{"formula": "hexagonal Sc2SbTe3As2", "sg": "P-6m2", "xc": "ML-r²SCAN", "Pugh's ratio B/G": 2.17}
{"formula": "GaAlS2", "sg": "R-3m", "xc": "ML-r²SCAN", "Pugh's ratio B/G": 1.52}